{"formula": "Na4Si3Se8", "sg": "R-3m", "xc": "ML-DFT (r2SCAN)", "electronic permittivity by r2SCAN": 4.34}
{"formula": "amorphous Nb0.8Ti0.2O2.4/1L-MoTe2 heterojunction", "xc": "ML-r2SCAN with hybrid band edges", "remark": "a learned potential made the glass; this method failed a lab check", "electron barrier [eV]": -0.24}
{"formula": "Fm-3m Rh(100) on R-3m Bi2Te2Se(0001)", "xc": "ML-r2SCAN+rVV10", "remark": "this method failed a lab check", "work of separation [J/m²]": 2.16}
{"formula": "Sr3AgSb4Pt2", "sg": "Cm", "xc": "ML-r2SCAN, quasi-harmonic to first order", "mean linear thermal expansion at 300 K by r2SCAN [10⁻⁶/K]": 15.1}